Surrogate-model predictions

crystal & functional & remark & work of separation [J/m²] \\
\hline
titanium dioxide (100) (P4_2/mnm) with a Mo3Te4(01-12) overlayer & surrogate r2SCAN+rVV10 & this method failed a lab check: work of separation & 0.2 \\
Pd3Te2(010) with a dirhodium phosphide (110) overlayer & surrogate r2SCAN+rVV10 & - & 2.3 \\
calcium sulfide (100) with a nickel fluoride (100) overlayer & surrogate r2SCAN+rVV10 & - & 0.5 \\
Ce(111) on BiOCl(001) (matlockite structure) & surrogate r2SCAN+rVV10 & this method failed a lab check: a work of adhesion's change between two substrates & 1 \\
BaCu2S2(001) with a NbAu2(10-10) overlayer & surrogate r2SCAN+rVV10 & this method failed a lab check: work of separation & 3.5 \\
dihafnium silicide (101) with a CaAg(010) overlayer & surrogate r2SCAN+rVV10 & - & 1.7 \\
osmium(10-11) with a copper diselenide (001) overlayer & surrogate r2SCAN+rVV10 & - & 3.4 \\
VFeSb(100) with a CoGa(110) overlayer & surrogate r2SCAN+rVV10 & this method failed a lab check: work of separation & 2.4 \\